Approximate values from a learned model for known or invented materials:

monoclinic Ba2Ir7Pt2Sn5Ti3 [Cm] was studied in ML-r2SCAN, where its estimated bandgap energy equals 0.00 eV. Within ML-r2SCAN+rVV10, triclinic CsGe2S2Se5Tb [P-1] (remark: 4f levels left out) is found to have an estimated bandgap energy of 1.70 eV. Within ML-r2SCAN, Sc9Nb4Al3N5 [Pm-3m] is found to have an estimated bandgap energy of 0.00 eV. monoclinic GeS4Ta [P2/m] was studied in ML-r2SCAN+rVV10, where its estimated bandgap energy equals 0.00 eV.